In2Te3 (indium(III) telluride) (Pnma), (011) surface plane by ML-r2SCAN meta-GGA -> ionization potential 5.40 eV
C15H16N2O5S (C2/c) by ML-r2SCAN meta-GGA -> mean electron mass 7.9 electron masses
Sc3PSe2 (Immm), neutral Se vacancy, Se-rich chemical potentials by ML-r2SCAN meta-GGA -> defect formation energy 4.20 eV
rubidium rhodium bromide (Rb3Rh2Br9) (P63/mmc) by ML-r2SCAN+rVV10 -> estimated band gap 1.46 eV
GeS2 (germanium disulfide) (I-42d), Br at the S position, under the most favorable growth conditions for the defect by ML-r2SCAN with HSE06 band edges (remark: further charges may be stable) -> formation energy with Fermi level in mid gap 1.34 eV
a-Al2O3 with a NiZr overlayer by ML-r2SCAN meta-GGA (remark: a learned potential made the glass; this method failed a lab check) -> effective work function 3.72 eV
titanium tantalum carbide (Ti7TaC8) (Fm-3m) by ML-r2SCAN meta-GGA -> mean linear thermal expansion at 300 K 5.9 ppm/K
Se0.42Ti0.31As0.27 glass by ML-r2SCAN+rVV10 (remark: a learned potential made the glass) -> formation energy -0.75 eV/atom
lithium magnesium gallium sulfide (LiMg2GaS4) (I-42m), (102) surface plane by ML-RPBE -> adsorption energy of H by RPBE 0.98 eV
cesium copper tin fluoride (Cs2Cu3SnF12) (R-3m) by ML-r2SCAN meta-GGA -> estimated band gap 1.32 eV
Hf2N2S (P63/mmc), N vacancy by ML-DD-RSH-CAM (remark: further charges may be stable) -> transition level above valence band (+1/0) 1.81 eV
Ti2Tm2O5S2 (P-1) by ML-r2SCAN meta-GGA -> hole mass 0.96 m_e
In0.4375Ga0.5625As0.6875Sb0.3125/GaAs, (001) orientation, at the in-plane lattice constant of InAs by ML-HSE06 with spin–orbit coupling (remark: this method failed a lab check) -> electron barrier from the first layer into the second 0.00 eV
MnPt3Ga (C2/c) by ML-r2SCAN meta-GGA -> resistivity at 300 K 25.9 μΩ cm
titanium aluminum iron nitride (Ti7AlFeN7) (P63/mmc), (10-13) surface plane by ML-r2SCAN meta-GGA -> surface energy 2.17 J/m²
Y0.68Pb0.16Ge0.1Zr0.06Ox glass by ML-r2SCAN with HSE06's shift (remark: a learned potential made the glass; this method failed a lab check) -> estimated Tauc gap 3.77 eV
rubidium mercury bromide (RbHg2Br5) (P21/m) by ML-r2SCAN+rVV10 (remark: without LO-TO splitting) -> top optical phonon 240 cm⁻¹
VH4 bilayer by ML-r2SCAN+rVV10 (remark: this method failed a lab check) -> work of separation 0.416 J/m²
Lu0.37Ba0.32Hf0.27Mg0.04Ox glass by ML-r2SCAN+rVV10 (remark: a learned potential made the glass) -> Young's modulus 80 GPa
Al0.62Hf0.38Ox glass by ML-r2SCAN with HSE06's shift (remark: a learned potential made the glass; this method failed a lab check) -> estimated Tauc gap 5.83 eV
BaGe0.25Hf0.75O3/BaTiO3, (001) orientation, at the in-plane lattice constant of BiScO3 by an ML model of a dielectric-dependent hybrid with spin–orbit coupling (remark: this method failed a lab check) -> electron barrier from the first layer into the second -2.20 eV
LaPd5 on diamond(110) by ML-r2SCAN with HSE06 band edges (remark: this method failed a lab check) -> electron barrier 4.00 eV
intermetallic Ti6BiIr5Pt2 (I4/mmm), (001) surface plane by ML-RPBE -> adsorption energy of H by RPBE 0.05 eV
intermetallic Ca2Ga7PtW (P-1), single Ga ↔ W site swap, charge: 0 by ML-r2SCAN meta-GGA -> energy to exchange two nearby atoms 1.24 eV